Surrogate-model predictions

According to surrogate r2SCAN, Zn in interstitial configuration [+1] in SiC (4H) has a migration barrier of 1.13 eV.